A fitted model's guesses for real and hypothetical materials (not first-principles results)

Compound; Symmetry; System; Theory; Remark; Result
rhombohedral Sb2S2Se; R-3m; vacancy on the Se sublattice (VSe), in the growth that favours it most; ML-r2SCAN+rVV10 with HSE06 band edges; further charges may be stable; formation energy with Fermi level in mid gap 0.8 eV
amorphous yttrium barium bismuth oxide (Y0.66Ba0.24Bi0.1O1.38); -; -; ML-r2SCAN+rVV10; a learned potential made the glass; density 5.5 g/cm³
orthorhombic Ca4Si3O9(OH)2; Ama2; -; ML-r2SCAN+U; -; mean electron effective mass 0.5 m_e
orthorhombic BaTeS3; Pnma; As dopant on a Te site (AsTe), in the growth that favours it most; ML-r2SCAN+rVV10 with HSE06 band edges; further charges may be stable; formation energy with Fermi level in mid gap 0.4 eV
rhombohedral Li3YGeP2Pb3S12; R3m; -; ML-r2SCAN; -; electronic permittivity by r2SCAN 6.3
Ca2Rh3Al5; Cmc21; (041) surface; ML-r2SCAN; -; surface energy 1.2 J/m2
crystalline Ir3Cu on amorphous Al2O3; -; -; ML-r2SCAN; "a learned potential made the glass; this method failed a lab check"; effective work function 5.2 eV
monoclinic In3Ga5O12; C2; -; ML-HSE06; -; estimated band gap 3.4 eV
HgCdS (Hg content 43.75%)/GaAsSb (Sb content 12.5%) heterojunction on GaP(001); -; -; ML-HSE06 + spin-orbit coupling; this method failed a lab check; electron barrier from the first layer into the second 1.0 eV
cubic cobalt; I-43m; dilute solid solution of manganese; ML-r2SCAN; -; heat of solution from its element 0.1 eV
ZrAg contact to Ga2AsP(001); -; -; ML-r2SCAN; -; interface energy -0.8 J/m²
In2GaBi; P21/m; Bi and In on each other's sites, charge: 0; ML-r2SCAN+rVV10; -; energy to exchange two nearby atoms 0.3 eV
tetragonal Cs2RbCd2F7; I4/mmm; -; ML-HSE06; -; electronic permittivity 2.3
Ba23Sr8PdO32; P4/mmm; -; ML-HSE06; -; estimated band gap 2.4 eV
orthorhombic ScVSb; Pnma; -; ML-PBEsol; -; phonon-limited resistivity at 300 K 82 μΩ cm
amorphous boron lanthanum silicon oxide (B0.49La0.28Si0.23O1.615); -; -; ML-r2SCAN+rVV10; a learned potential made the glass; Young's modulus 62 GPa